Surrogate-model predictions

compound  symmetry  case  theory  remark  result
monoclinic zirconia  -  Nb–Co complex (Nb(Zr)–Co(i))  estimated DFT-HSE06  shallow levels aren't counted  transition level above valence band (+2/+1) 3.5 eV
polar orthorhombic hafnium oxide  #29  Cu–K complex (Cu(i)–K(i))  ML-DFT-HSE06  shallow levels aren't counted  transition level above valence band (+4/+3) 0.47 eV
α-alumina  -  Be–N complex (BeAl–NO)  surrogate DFT-HSE06  shallow levels aren't counted  transition level above valence band (-1/-2) 3.9 eV
rutile tin dioxide  #136  C–Mn complex (CO–MnSn)  estimated DFT-HSE06  shallow levels aren't counted  transition level above valence band (+3/+1) 1.75 eV
α-quartz SiO2  P3221  interstitial Li next to interstitial Na  ML-estimated DFT-HSE06  shallow levels aren't counted  transition level above valence band (+2/0) 5.12 eV
InGaZnO4 (IGZO)  #10  La–F complex (La(In)–F(i)), ordered alloy  ML-estimated DFT-HSE06  shallow levels aren't counted  transition level above valence band (0/-1) 0.94 eV
alpha-quartz GeO2  P3121  Al on Ge's site next to Te on O's site  ML-predicted DFT-HSE06  shallow levels aren't counted  transition level above valence band (+4/+3) 0.55 eV
zinc-blende gallium arsenide  #216  Be–H complex (Be(Ga)–H(i))  ML-predicted DFT-HSE06  shallow levels aren't counted  transition level above valence band (0/-2) 1.34 eV
wurtzite gallium nitride  -  Li–Y complex (LiGa–YGa)  estimated DFT-HSE06  shallow levels aren't counted  transition level above valence band (-1/-2) 1.25 eV
zircon-type ZrSiO4  -  Mo–vacancy complex (MoZr–VZr)  ML-DFT-HSE06  shallow levels aren't counted  transition level above valence band (-4/-5) 6.34 eV
tetragonal SrTiO3  I4/mcm  S on O's site next to a vacancy of Sr  surrogate DFT-HSE06  shallow levels aren't counted  transition level above valence band (0/-2) 1.85 eV
2H-MoS2  P63/mmc  C on Mo's site next to La on Mo's site  ML-predicted DFT-HSE06  shallow levels aren't counted  transition level above valence band (-1/-2) 0.96 eV
wurtzite BeO  P63mc  Li on Be's site next to interstitial Cu  surrogate DFT-HSE06  shallow levels aren't counted  transition level above valence band (+1/0) 3.65 eV
4H-silicon carbide  #186  S–Cl complex (S(Si)–Cl(i))  estimated DFT-HSE06  shallow levels aren't counted  transition level above valence band (+3/+1) 0.84 eV
wurtzite AlN  P63mc  P on N's site next to a vacancy of N  ML-DFT-HSE06  shallow levels aren't counted  transition level above valence band (-1/-2) 5.38 eV
diamond-cubic Ge  Fd-3m  Cl on Ge's site next to interstitial Cr  surrogate DFT-HSE06  shallow levels aren't counted  transition level above valence band (+1/0) 0.61 eV
2H-tungsten diselenide  -  P–Fe complex (P(Se)–Fe(i))  estimated DFT-HSE06  shallow levels aren't counted  transition level above valence band (+1/0) 0.99 eV
beta-gallium oxide  #12  N–N complex (N(O)–N(i))  ML-estimated DFT-HSE06  shallow levels aren't counted  transition level above valence band (+3/+2) 0.98 eV
cubic indium oxide  -  C–Zn complex (CIn–ZnIn)  ML-estimated DFT-HSE06  shallow levels aren't counted  transition level above valence band (+2/+1) 0.45 eV
ordered Hf0.5Zr0.5O2  #7  I–P complex (IO–PHf), ordered alloy  ML-estimated DFT-HSE06  shallow levels aren't counted  transition level above valence band (-2/-3) 5.27 eV
CaF2 (calcium fluoride)  #225  Cu–vacancy complex (CuCa–VCa)  ML-DFT-HSE06  shallow levels aren't counted  transition level above valence band (+1/0) 1.31 eV
diamond cubic Si  Fd-3m  Pt on Si's site next to interstitial Be  ML-predicted DFT-HSE06  shallow levels aren't counted  transition level above valence band (0/-1) 0.89 eV
wurtzite zinc oxide  -  Li–Mn complex (Li(i)–Mn(i))  ML-estimated DFT-HSE06  shallow levels aren't counted  transition level above valence band (+4/+3) 0.23 eV
B1 magnesium oxide  -  Cl–Be complex (Cl(O)–Be(i))  ML-DFT-HSE06  shallow levels aren't counted  transition level above valence band (+3/+1) 4.83 eV
zinc-blende gallium phosphide  -  Cu–In complex (CuGa–InGa)  ML-DFT-HSE06  shallow levels aren't counted  transition level above valence band (-1/-2) 0.8 eV
cubic scandium oxide  -  As–Cu complex (AsO–CuSc)  ML-predicted DFT-HSE06  shallow levels aren't counted  transition level above valence band (-1/-2) 3.41 eV
C (carbon)  #227  Pd–Si complex (PdC–SiC)  estimated DFT-HSE06  shallow levels aren't counted  transition level above valence band (+1/0) 1.44 eV